Machine-learning estimates, not calculations

Compound	Symmetry	Case	Functional	Migration barrier [eV]
Y3Al5O12	Ia-3d	S migration by the vacancy mechanism, garnet, on O's site, paired with a vacancy of O, charge 0	ML-estimated DFT-r2SCAN	3.6